Surrogate-model predictions

ML-estimated r2SCAN+rVV10 run on Pt3Te4(0001) (R-3m)/CaSnF6(01-12) (R-3) stack (remark: this method failed a lab check: work of separation) finished: work of separation per unit area = 0.2 J/m2
ML-estimated r2SCAN+rVV10 run on HfRu(100) (Pm-3m)/PbCl2(100) (Pnma) stack (remark: this method failed a lab check: work of separation) finished: work of separation per unit area = 1.7 J/m2
ML-estimated r2SCAN+rVV10 run on TiB2(10-11) (P6/mmm)/TiNiSn(110) (F-43m) stack (remark: this method failed a lab check: work of separation) finished: work of separation per unit area = 3.4 J/m2
ML-estimated r2SCAN+rVV10 run on I4/mcm Cr5B3(001) on Pm-3m ZrIr3(100) finished: work of separation per unit area = 6.8 J/m2
ML-estimated r2SCAN+rVV10 run on V3Ge(110) (Pm-3n)/Mo5Si3(110) (I4/mcm) stack finished: work of separation per unit area = 5.2 J/m2
ML-estimated r2SCAN+rVV10 run on ZnGeN2(010) (Pna21)/CaSnO3(100) (Pnma) stack finished: work of separation per unit area = 2 J/m2
ML-estimated r2SCAN+rVV10 run on Mg(0001)/B-terminated rhenium diboride-type ReB2(0001) (remark: this method has passed no lab check, and failed one on pairs that react) finished: interface separation energy = 2 J/m2
ML-estimated r2SCAN+rVV10 run on Pm-3m HoRh(110) on P63/mmc Ru2B3(10-12) finished: work of separation per unit area = 3.9 J/m2
ML-estimated r2SCAN+rVV10 run on SiTe2(10-10) (P-3m1)/Na4OI2(001) (I4/mmm) stack (remark: this method failed a lab check: work of separation) finished: work of separation per unit area = 0.2 J/m2
ML-estimated r2SCAN+rVV10 run on MnGa(001) (P4/mmm)/SrHCl(001) (P4/nmm) stack (remark: this method failed a lab check: work of separation) finished: work of separation per unit area = 0.4 J/m2
ML-estimated r2SCAN+rVV10 run on MoO2(10-1) (P21/c)/Re(10-11) (P63/mmc) stack finished: work of separation per unit area = 3.5 J/m2
ML-estimated r2SCAN+rVV10 run on VRh3(110) (Pm-3m)/Sb2Te3(0001) (R-3m) stack (remark: this method failed a lab check: work of separation) finished: work of separation per unit area = 2.2 J/m2
ML-estimated r2SCAN+rVV10 run on AgMg(110) on Al2O3(100) (β-gallia structure) (remark: this method failed a lab check: a work of adhesion's change between two substrates) finished: interface separation energy = 0.5 J/m2
ML-estimated r2SCAN+rVV10 run on Cu3Sn(001) (Pmmn)/CuInS2(101) (I-42d) stack (remark: this method failed a lab check: work of separation) finished: work of separation per unit area = 0.9 J/m2
ML-estimated r2SCAN+rVV10 run on ThN(100) (Fm-3m)/IrGe(011) (Pnma) stack finished: work of separation per unit area = 2.8 J/m2
ML-estimated r2SCAN+rVV10 run on Pd(111)/Mo-terminated A15-type Mo3Si(001) (remark: this method has passed no lab check, and failed one on pairs that react) finished: interface separation energy = 4.2 J/m2
ML-estimated r2SCAN+rVV10 run on P63/mmc GaSe(0001) on Pmn21 Cu2CdSiS4(010) finished: work of separation per unit area = 0.3 J/m2
ML-estimated r2SCAN+rVV10 run on Nb3Pt(110) (Pm-3n)/YB12(110) (Fm-3m) stack finished: work of separation per unit area = 5.2 J/m2
ML-estimated r2SCAN+rVV10 run on CrO2(100) (P42/mnm)/Pd2B(101) (Pnnm) stack finished: work of separation per unit area = 1.4 J/m2
ML-estimated r2SCAN+rVV10 run on Pm-3m RuAl(111) on P63/mcm Zr5Al3C(0001) finished: work of separation per unit area = 5 J/m2
ML-estimated r2SCAN+rVV10 run on Pm-3m HfRu(100) on Im-3m W(100) finished: work of separation per unit area = 7.6 J/m2
ML-estimated r2SCAN+rVV10 run on NbIr3(100) (Pm-3m)/Sr2ZnN2(001) (I4/mmm) stack (remark: this method failed a lab check: work of separation) finished: work of separation per unit area = 3.2 J/m2
ML-estimated r2SCAN+rVV10 run on Fm-3m PtIn2(110) on P-4m2 CdZnTe2(112) [zincblende (110)] (remark: this method failed a lab check: work of separation) finished: work of separation per unit area = 1 J/m2
ML-estimated r2SCAN+rVV10 run on AgCu2PS4(010) (Pmn21)/CaPtO3(010) (Cmcm) stack finished: work of separation per unit area = 0.9 J/m2
ML-estimated r2SCAN+rVV10 run on CuS(0001) (P63/mmc)/ThCu2P2(10-11) (P-3m1) stack (remark: this method failed a lab check: work of separation) finished: work of separation per unit area = 1.4 J/m2
ML-estimated r2SCAN+rVV10 run on Al(110) (Fm-3m)/Co(10-11) (P63/mmc) stack finished: work of separation per unit area = 3.6 J/m2
ML-estimated r2SCAN+rVV10 run on Ta2Si(112) (I4/mcm)/ZrS3(001) (P21/m) stack (remark: this method failed a lab check: work of separation) finished: work of separation per unit area = 3.1 J/m2
ML-estimated r2SCAN+rVV10 run on Cu3Al(021) (Pmmn)/ZrAl3(001) (I4/mmm) stack finished: work of separation per unit area = 3 J/m2
ML-estimated r2SCAN+rVV10 run on Pd(111)/B-terminated aluminium diboride-type TiB2(0001) (remark: this method has passed no lab check, and failed one on pairs that react) finished: interface separation energy = 4.5 J/m2
ML-estimated r2SCAN+rVV10 run on BPO4(100) (I-4)/NaI(110) (Fm-3m) stack finished: work of separation per unit area = 0.4 J/m2
ML-estimated r2SCAN+rVV10 run on BaZnF4(010) (Cmc21)/HgCdO2(11-1) (C2/m) stack finished: work of separation per unit area = 0.5 J/m2
ML-estimated r2SCAN+rVV10 run on TiSe(10-10) (P63/mmc)/ErSb(100) (Fm-3m) stack finished: work of separation per unit area = 0.7 J/m2